At the ML-r2SCAN level, the copper titanium selenide CuTi3Se6 (space group P6_3/mcm, #193) shows a least unscreened plasma energy over polarisations of 1.30 eV. At the ML-r2SCAN level, the Ni-Hf-Zn compound Ni4HfZn (space group P4/mmm, #123) shows a least unscreened plasma energy over polarisations of 3.33 eV. According to ML-r2SCAN, the Sc-Pt-In compound Sc5Pt6In (space group Immm, #71) has a least unscreened plasma energy over polarisations of 4.55 eV. According to ML-r2SCAN, the copper sulfide Cu3S (space group I-4, #82) has a least unscreened plasma energy over polarisations of 1.56 eV. At the ML-r2SCAN+rVV10 level, C9Ca6Ir3N2Zr8 (space group R3m, #160) shows a least unscreened plasma energy over polarisations of 0.58 eV. According to ML-r2SCAN, the Ca-Sc-Bi-Pt compound CaSc2Bi2Pt (space group P4/nmm, #129) has a least unscreened plasma energy over polarisations of 1.01 eV. At the ML-r2SCAN level, the Y-Fe-Sn compound Y2FeSn2 (space group C2/m, #12) shows a least unscreened plasma energy over polarisations of 1.35 eV. According to ML-r2SCAN, the Fe-Pt-Ag compound FePt2Ag3 (space group P4/mmm, #123) has a least unscreened plasma energy over polarisations of 5.05 eV. According to ML-r2SCAN, the Y-Pt-Ag compound Y2PtAg3 (space group Cm, #8) has a least unscreened plasma energy over polarisations of 3.41 eV. According to ML-r2SCAN, the Zn-Ga-Al compound ZnGa4Al4 (space group I4/mmm, #139) has a least unscreened plasma energy over polarisations of 9.66 eV. At the ML-r2SCAN level, the molybdenum rhodium phosphide MoRhP (space group Pnma, #62) shows a least unscreened plasma energy over polarisations of 1.68 eV. According to ML-r2SCAN, the scandium manganese cobalt boride Sc2MnCo5B2 (space group P4/mbm, #127) has a least unscreened plasma energy over polarisations of 1.72 eV.